Estimates from a network trained on simulations for possibly hypothetical materials.

[ML-r²SCAN+rVV10 with HSE06 band edges] film of In(101) on V₂O₅(001) (shcherbinaite structure): barrier height ΦBn = 0.47 eV
[ML-r²SCAN+rVV10 with HSE06 band edges] film of Au(001) on Ta₃N₅(011) (pseudobrookite structure): barrier height ΦBn = 0.29 eV
[ML-r²SCAN+rVV10 with HSE06 band edges] film of Cr(110) on Pb-terminated PbTiO₃(100) (tetragonal perovskite structure): barrier height ΦBn = 0.63 eV
[ML-r²SCAN+rVV10 with HSE06 band edges] film of Mo(110) on LaGaO₃(120) (orthorhombic perovskite structure): barrier height ΦBn = 1.95 eV
[ML-r²SCAN+rVV10 with HSE06 band edges] W(110) on GeO2(110) (rutile structure): barrier height ΦBn = 0.77 eV
[ML-r²SCAN+rVV10 with HSE06 band edges] Y(0001) on ZrO2(001) (tetragonal zirconia structure): barrier height ΦBn = 0.85 eV
[ML-r²SCAN+rVV10 with HSE06 band edges] film of Ni(111) on LaAlO₃(101̄4) (rhombohedral perovskite structure): barrier height ΦBn = 1.67 eV
[ML-r²SCAN+rVV10 with HSE06 band edges] Rh(001) on WO3(010) (monoclinic tungsten trioxide structure): barrier height ΦBn = 0.04 eV
[ML-r²SCAN+rVV10 with HSE06 band edges] Ag(111) on BaWO4(101) (scheelite structure): barrier height ΦBn = 2.99 eV
[ML-r²SCAN+rVV10 with HSE06 band edges] film of Ir(111) on LaAlO₃(101̄0) (rhombohedral perovskite structure): barrier height ΦBn = 2.57 eV
[ML-r²SCAN+rVV10 with HSE06 band edges] film of Cu(111) on YOF(0001) (rhombohedral oxyfluoride structure): barrier height ΦBn = 3.34 eV
[ML-r²SCAN+rVV10 with HSE06 band edges] Ni(111) on BaO(001) (rock salt structure): barrier height ΦBn = 1.43 eV